Crystal & Space group & Theory & Result \\
\hline
orthorhombic Ga2O7TaV & P2_12_12_1 & ML-r²SCAN & ion-clamped dielectric constant (r²SCAN) 4.99 \\
tetragonal AgCa2O6Te & I4/m & ML-r2SCAN and HSE06 & high-frequency dielectric constant 4.74 \\
In3Ho5O12 & P1 & ML-r²SCAN & high-frequency dielectric constant 4.01 \\
triclinic LiMnS4SiSn & P-1 & ML-r²SCAN & high-frequency dielectric constant 7.12 \\
tetragonal FSTb & P4/nmm & ML-r²SCAN & ion-clamped dielectric constant (r²SCAN) 5.44 \\
triclinic AsBa3CdNbO9 & P1 & ML-r²SCAN & ion-clamped dielectric constant (r²SCAN) 4.28 \\
monoclinic Al6As13Hg3Na3Si9 & C2 & ML-r²SCAN & high-frequency dielectric constant 10.7 \\
triclinic C14H23NO2 & P-1 & ML-r²SCAN & high-frequency dielectric constant 2.53 \\
Zr7MnGaAs2O22 & P-1 & ML-r2SCANh & high-frequency dielectric constant 4.51 \\
SrGeSeO6 & P312 & ML-r²SCAN & ion-clamped dielectric constant (r²SCAN) 3.32 \\
MgZn2S3 & Fdd2 & ML-r2SCANh & high-frequency dielectric constant 4.65 \\
monoclinic Hg3SeTe2 & P2_1 & ML-r2SCANh & high-frequency dielectric constant 11.3 \\